Approximate values from a learned model (not first-principles results).

ML-r²SCAN predicts that K2Cl3 (Imma) has a m$_h$* (DOS) of 8.8 m₀.
ML-r²SCAN+rVV10 gives the potassium yttrium copper bromide KYCuBr$_6$ (No. 1) a m$_h$* (DOS) of 6.3 m₀.
ML-r²SCAN predicts that LiNO3 (R-3c) has a m$_h$* (DOS) of 9.4 m₀.
ML-r²SCAN gives the sodium lithium magnesium sulfide NaLiMg$_3$S$_4$ (No. 8) a m$_h$* (DOS) of 3.32 m₀.
ML-r²SCAN predicts that RbCdAsO$_4$ (No. 11) has a m$_h$* (DOS) of 9.0 m₀.
ML-r²SCAN+rVV10 predicts that KNa$_2$BSe$_3$ (No. 59) has a m$_h$* (DOS) of 1.73 m₀.
ML-r²SCAN+rVV10 predicts that RbMg3Tl2H4Cl9 (P-1) has a m$_h$* (DOS) of 5.4 m₀.
ML-r²SCAN predicts that BeAl$_2$GeN$_4$ (No. 7) has a m$_h$* (DOS) of 2.51 m₀.
ML-r²SCAN+rVV10 gives C$_{12}$H$_{18}$TiO$_4$ (No. 2) a m$_h$* (DOS) of 8.8 m₀.
ML-r²SCAN predicts that Li2Ba(NO2)4 (C2/m) has a m$_h$* (DOS) of 6.9 m₀.
ML-r²SCAN+rVV10 predicts that Tl3LaPu2S6 (Pca21) has a m$_h$* (DOS) of 9.3 m₀.
ML-r²SCAN+rVV10 predicts that ScAu$_2$SiSe$_4$ (No. 23) has a m$_h$* (DOS) of 1.98 m₀.
ML-r²SCAN predicts that Ba$_4$PtSi$_3$O$_{12}$ (No. 4) has a m$_h$* (DOS) of 11.3 m₀.
ML-r²SCAN predicts that Ra$_4$EuAt$_2$H$_{12}$Ru$_2$ (No. 148) has a m$_h$* (DOS) of 22.0 m₀.
ML-r²SCAN+rVV10 predicts that the strontium erbium indium chloride SrErInCl$_6$ (No. 163) has a m$_h$* (DOS) of 1.23 m₀.
ML-r²SCAN predicts that KMnSbSe$_3$ (No. 11) has a m$_h$* (DOS) of 3.47 m₀.
ML-r²SCAN gives AgGe$_2$BO$_6$ (No. 15) a m$_h$* (DOS) of 11.4 m₀.
ML-r²SCAN+U gives Na$_7$Ta$_2$FePO$_{12}$ (No. 29) a m$_h$* (DOS) of 19.1 m₀.
ML-r²SCAN+U predicts that Na4Li6FeCoO8 (Pnma) has a m$_h$* (DOS) of 10.0 m₀.
ML-r²SCAN+rVV10 predicts that Al$_2$S$_2$ICl (No. 8) has a m$_h$* (DOS) of 2.80 m₀.
ML-r²SCAN predicts that the sodium lanthanum sulfide NaLa$_5$S$_8$ (No. 82) has a m$_h$* (DOS) of 3.02 m₀.
ML-r²SCAN gives the lanthanum copper magnesium selenide LaCuMg$_2$Se$_4$ (No. 63) a m$_h$* (DOS) of 1.36 m₀.
ML-r²SCAN predicts that Na2TaPN4 (I-4) has a m$_h$* (DOS) of 4.9 m₀.
ML-r²SCAN gives the lithium thallium zinc fluoride Li$_3$Tl$_{14}$Zn$_7$F$_{37}$ (No. 160) a m$_h$* (DOS) of 9.6 m₀.